Machine-learning estimates, not calculations

HfO2 in Pca21, Ti on the Hf site paired with a Cu atom at an interstitial site; surrogate HSE06 (remark: shallow levels aren't counted); thermodynamic charge transition level (-1/-2) from the valence band 5.31 eV
4H-SiC in P63mc, single F atom replacing C in the first coordination shell of Nb at a site normally held by Si; ML-predicted HSE06; charge-conserving binding energy for F_C(+1) + Nb_Si(0) → F_C–Nb_Si(+1) 1.29 eV
α-Al2O3, Be atom at an interstitial site paired with a N interstitial; ML-estimated HSE06 (remark: shallow levels aren't counted); transition level above valence band (+1/-1) 6.59 eV
wurtzite AlN, Ge on the Al sublattice adjacent to a single Re atom replacing Al; estimated HSE06; equilibrium binding energy at mid-gap -0.45 eV
silicon, nearest-neighbour pair of an extra Cu atom between lattice sites and a vacant Si site; ML-predicted HSE06 (remark: shallow levels aren't counted); transition level above valence band (+1/0) 0.23 eV
monoclinic ZrO2 in P21/c, F on O's site next to Li on Zr's site; estimated HSE06 (remark: shallow levels aren't counted); ε(+2/+1) referenced to the valence band edge 0.44 eV
InGaZnO4 in P2/m, Na_i interstitial beside a Sb atom occupying a Zn site, an ordered alloy; ML-predicted HSE06 (remark: shallow levels aren't counted); transition level below conduction band (+2/+1) 0.03 eV